Crystal	Space group	Method	Predicted band gap with spin-orbit coupling [eV]
Sr2AuPt2	Immm	ML-r2SCAN meta-GGA	0.00